Machine-learning estimates for known or invented materials (not simulated directly)

Y3Mg4Sn4 (Immm) was studied in ML-r2SCAN, where its E equals 82 GPa.